Formula	Symmetry	Functional	Maximum local spin magnetic moment μ$_{spin}$ within a sphere [Bohr magnetons]
rhombohedral Ni$_{5}$Nb(PO$_{4}$)$_{6}$	R3	ML-r2SCAN+U	1.8